The numbers that follow are not calculations or measurements: all are machine-learned estimates of what the specified method would give. Some random noise has been added.

For nickel at an interstitial site added to a dopant-vacancy complex of composition AlV in diamond-cubic Ge (Fd-3m), we find the estimated HSE06 attachment energy (one extra neutral interstitial joining a neutral cluster, positive if bound) to be 2.6 eV.
Within estimated HSE06, the pair binding energy for the nearest-neighbour configuration of the Mg_W substitutional defect and the Be_W substitutional defect in single-layer WSe2 (remark: all defects neutral) comes to about 0.9 eV.
Based on estimated HSE06, the neutral-pair binding energy (positive when the pair is more stable than its separate neutral parts) for an extra manganese atom on the monolayer and manganese on the Mo sublattice in adjacent positions in the single-layer MoS2 lattice is estimated at 3.13 eV.
In estimated HSE06, the binding energy for neutral defects (isolated defects minus complex) associated with the Bi–Sb complex (Bi_N–Sb_N) in c-BN is 1.0 eV.
Method: estimated HSE06; property: pairing energy (neutral defects, energy cost of separating the pair); structure: the Nb_i–Br_Ge pair in zinc-blende SiGe (alloy in an ordered configuration); value: about 1.95 eV.
The pair binding energy (isolated defects minus complex) for neutral pair from neutral constituents obtained with estimated HSE06 for a substitutional tellurium impurity at the oxygen site next to interstitial chromium (Te_O–Cr_i) in sinoite (disilicon dinitride oxide) is 0.2 eV.
Note that the estimated HSE06 binding energy of the complex (neutral pair from neutral constituents, energy released on pairing) for interstitial Cl next to interstitial Nb in Cu2O (Pn-3m) is about 2.07 eV.
Turning to substitutional sulfur on the Ge site at the interface of amorphous Lu0.8Nb0.2O1.7 on Ge (001) (remark: an idealized interface; a learned potential made the glass), the estimated r2SCAN interfacial dopant segregation energy amounts to -0.99 eV.
According to estimated HSE06, the pair binding energy for neutral defects (positive = bound) for the hydrogen-platinum pair (H_Si–Pt_i) in zinc-blende SiGe (ordered alloy structure) equals 2.62 eV.
Estimated HSE06 puts the complex binding energy for neutral defects (energy cost of separating the pair) for the Br_S–Mn_Zn pair in cubic zinc sulphide at 0.9 eV.
The estimated r2SCAN number for the relaxed work of separation (cost per unit area of detaching the film, with the impurity on the more favourable face) of an interface holding a sheet density of 9.8e14 phosphorus atoms per cm² between Mo (110) and TaN-terminated Ta2N (11-21) (remark: not checked against measurements) is about 2.63 J m-2.
The value we adopt for the estimated r2SCAN segregation energy per atom (most stable interface position minus a position inside the semiconductor) of the Be_Si substitutional defect at an interface site in the V3Ge/Si (111) stack (remark: an idealized interface) is -2.6 eV.
Applied to a vacancy decorated with four Ga on adjacent substitutional sites in elemental silicon after capturing interstitial sulfur, estimated HSE06 gives the trap binding energy (last interstitial only, all species neutral, positive if trapped) as 5.9 eV.
If estimated HSE06 is used for B on Zn's site next to Si on Zn's site in B4 ZnO, the resulting Eb (neutral defects, positive means attraction) is 0.6 eV.
The predicted dopant segregation energy (best interface site relative to the semiconductor interior, negative if the interface is preferred) for one copper atom in an interstitial position placed at the V3Pd (relaxed from COD 1523039)-on-Ge (110) interface (remark: an idealized interface), using estimated r2SCAN, is -2.0 eV.
System: one manganese atom in an interstitial position located at the Ge (111)/Gd3Si5 (AlB2 type with ordered vacancies) boundary (remark: an idealized interface); functional: estimated r2SCAN; segregation energy (dopant energy at the best interface site minus that inside the semiconductor): -3.8 eV.
Within estimated HSE06, the complex binding energy (> 0 is attractive) for neutral defects for a zirconium dopant on a germanium site next to a manganese dopant on a germanium site in zinc blende SiGe (F-43m, chemically ordered alloy) comes to 1.1 eV.
The predicted relaxed adhesion energy (work per area to split the interface, minimized over which surface keeps the impurity) for the Na (110)/N-terminated ε-TaN-structured TaN (11-21) interface after the addition of a sheet density of 6.7e14 sulfur atoms per cm² (remark: this method has passed no lab check, and failed one on pairs that react), using estimated r²SCAN+rVV10, is 0.39 J m-2.
